Values estimated by a neural network for real and hypothetical materials.

R-3m RbYS2(11-20) on P-3m1 CaZn2As2(10-11); ML-r²SCAN+rVV10 with HSE06 band edges; conduction band lineup (RbYS2 measured from CaZn2As2) -0.16 eV
Fm-3m MnO(100) on Fm-3m PbSe(111); ML-r²SCAN+rVV10 with HSE06 band edges; conduction band lineup (MnO measured from PbSe) 1.85 eV
cubic Xe(111)/tetragonal CuGaSe2(103) junction; ML-r²SCAN+rVV10 with HSE06 band edges; conduction band lineup (Xe measured from CuGaSe2) 3.19 eV
rhombohedral MgTiO3(10-14)/tetragonal Cu2HgSiTe4(110) junction; ML-r²SCAN+rVV10 with HSE06 band edges; conduction band lineup (MgTiO3 measured from Cu2HgSiTe4) 0.91 eV